Approximate values from a learned model for materials that may not exist (not simulated directly).

We ran ML-r²SCAN on LaInGaSbAu (P-42m) and found that its real part ε1 of the complex permittivity for 633 nm light is -1.
We ran ML-r²SCAN on FePd2Sb2 (No. 72) and found that its magnetic moment per atom is 0.00 μB per atom.
We ran ML-r²SCAN on AuCaGaY2 (No. 107) and found that its elastic stiffness C66 is 34 GPa.
We ran ML-r²SCAN on MgNi2Y7 (No. 127) and found that its reflectance at a wavelength of 650 nm is 56 %.